Surrogate-model predictions (not calculations).

We ran ML-r2SCAN on melt-quenched amorphous Ba0.88Si0.12O1.12 (remark: a learned potential made the glass) and found that its static dielectric constant ε0 is 17.1.
When amorphous As53Zn47 oxide is calculated with ML-r2SCAN (remark: a learned potential made the glass), the static dielectric constant ε0 is 10.5.
We ran ML-r2SCAN on melt-quenched amorphous Ti0.36Si0.32La0.32O1.84 (remark: a learned potential made the glass) and found that its static dielectric constant ε0 is 16.9.
When amorphous Al83Hf12As5 oxide is calculated with ML-r2SCAN (remark: a learned potential made the glass), the static dielectric constant ε0 is 10.0.
When melt-quenched amorphous In10S72Si18 is calculated with ML-r2SCAN (remark: a learned potential made the glass), the static dielectric constant ε0 is 6.92.
When melt-quenched amorphous Zn0.34Ga0.33In0.33O1.33 is calculated with ML-r2SCAN (remark: a learned potential made the glass), the static dielectric constant ε0 is 13.7.
We ran ML-r2SCAN on melt-quenched amorphous B16H37Si10Ta37 (density 2.708 g/cm³) (remark: a learned potential made the glass) and found that its static dielectric constant ε0 is 16.7.
When melt-quenched amorphous SrBOxNy (Sr:B = 75:25, O:N = 18:82) is calculated with ML-r2SCAN (remark: a learned potential made the glass), the static dielectric constant ε0 is 13.7.
When melt-quenched amorphous Ag41As32Ge27 is calculated with ML-r2SCAN (remark: a learned potential made the glass), the static dielectric constant ε0 is 24.6.
We ran ML-r2SCAN on melt-quenched amorphous Ge15Se73Te12 (remark: a learned potential made the glass) and found that its static dielectric constant ε0 is 10.4.
When melt-quenched amorphous In0.63Ge0.22Mg0.15O1.535 is calculated with ML-r2SCAN (remark: a learned potential made the glass), the static dielectric constant ε0 is 13.8.
When glassy Ta0.64Al0.27Si0.09O2.19 is calculated with ML-r2SCAN (remark: a learned potential made the glass), the static dielectric constant ε0 is 12.7.
When melt-quenched amorphous Ge17S5Sb21Te57 is calculated with ML-r2SCAN (remark: a learned potential made the glass), the static dielectric constant ε0 is 36.6.
When melt-quenched amorphous W0.56Sc0.23Al0.21O2.34 is calculated with ML-r2SCAN (remark: a learned potential made the glass), the static dielectric constant ε0 is 10.2.
When melt-quenched amorphous Si0.5Y0.27Al0.23O1.75 is calculated with ML-r2SCAN (remark: a learned potential made the glass), the static dielectric constant ε0 is 8.3.
When melt-quenched amorphous SiYLaOxNy (Si:Y:La = 63:20:17, O:N = 72:28) is calculated with ML-r2SCAN (remark: a learned potential made the glass), the static dielectric constant ε0 is 12.1.
When melt-quenched amorphous Si0.57Li0.27B0.16O1.515 is calculated with ML-r2SCAN (remark: a learned potential made the glass), the static dielectric constant ε0 is 4.98.
We ran ML-r2SCAN on melt-quenched amorphous Al37S59Zr4 (remark: a learned potential made the glass) and found that its static dielectric constant ε0 is 9.8.
When amorphous Al55La29Zr16 oxide is calculated with ML-r2SCAN (remark: a learned potential made the glass), the static dielectric constant ε0 is 15.9.
When melt-quenched amorphous Al0.56K0.44O1.06 is calculated with ML-r2SCAN (remark: a learned potential made the glass), the static dielectric constant ε0 is 7.6.
When melt-quenched amorphous Ta0.51Ti0.41Mg0.08O2.175 is calculated with ML-r2SCAN (remark: a learned potential made the glass), the static dielectric constant ε0 is 22.1.
We ran ML-r2SCAN on melt-quenched amorphous Si0.88Ge0.12O2 (remark: a learned potential made the glass) and found that its static dielectric constant ε0 is 3.96.
When melt-quenched amorphous SiBOxNy (Si:B = 63:37, O:N = 41:59) is calculated with ML-r2SCAN (remark: a learned potential made the glass), the static dielectric constant ε0 is 5.75.
We ran ML-r2SCAN on melt-quenched amorphous Ta0.91Si0.09O2.455 (remark: a learned potential made the glass) and found that its static dielectric constant ε0 is 16.8.
We ran ML-r2SCAN on melt-quenched amorphous Al0.6Ge0.4O1.7 (remark: a learned potential made the glass) and found that its static dielectric constant ε0 is 8.6.
When amorphous Nb76Fe24 oxynitride with 43% N is calculated with ML-r2SCAN (remark: a learned potential made the glass), the static dielectric constant ε0 is 29.0.
We ran ML-r2SCAN on amorphous Ba14S76Te10 (remark: a learned potential made the glass) and found that its static dielectric constant ε0 is 10.8.
When melt-quenched amorphous AlZrOxNy (Al:Zr = 74:26, O:N = 45:55) is calculated with ML-r2SCAN (remark: a learned potential made the glass), the static dielectric constant ε0 is 14.5.
When amorphous Se62Ga20Mg18 oxide is calculated with ML-r2SCAN (remark: a learned potential made the glass), the static dielectric constant ε0 is 8.4.
When melt-quenched amorphous Zn0.63Sn0.21Ga0.16O1.29 is calculated with ML-r2SCAN (remark: a learned potential made the glass), the static dielectric constant ε0 is 13.5.
We ran ML-r2SCAN on melt-quenched amorphous La0.72W0.17Nb0.11O1.865 (remark: a learned potential made the glass) and found that its static dielectric constant ε0 is 22.5.
When melt-quenched amorphous Te0.67Bi0.33O1.835 is calculated with ML-r2SCAN (remark: a learned potential made the glass), the static dielectric constant ε0 is 24.5.